crystal	space group	system	functional	remark	result
Mg₉Al₈Bi₆O₅(103) surface	#4	-	ML-r2SCAN	-	surface formation energy 0.57 J/m2
melt-quenched amorphous As–Te–Se–S (48 at.% As, 18 at.% Te, 26 at.% Se and 8 at.% S)	-	-	ML-r2SCAN+rVV10	a learned potential made the glass	Young's modulus (Y) 17.4 GPa
melt-quenched amorphous TiBOx (Ti:B = 85:15)	-	-	ML-r2SCAN	a learned potential made the glass	ε(0) 26.0
rhombohedral YOF(0001) with a cubic Fe(110) overlayer	-	-	ML-r2SCAN+rVV10	this method failed a lab check	ideal work of separation 0.52 J/m2
ordered Zn₀.₅Mg₀.₅S	#33	S_Mg, at the allowed chemical potentials that minimize its formation energy	ML-r2SCAN+rVV10 with HSE06 band edges	further charges may be stable	defect formation energy at mid-gap 2.12 eV
ScTiGa2	P4/mmm	-	ML-r2SCAN	-	bulk modulus K 100 GPa
CaCuSnS₂	#11	-	ML-HSE06	-	estimated band-gap energy 0.00 eV
MgCN2	P63/mmc	Li on Mg's site, in the growth that favours it most	ML-r2SCAN with HSE06 band edges	further charges may be stable	defect formation energy at mid-gap 0.92 eV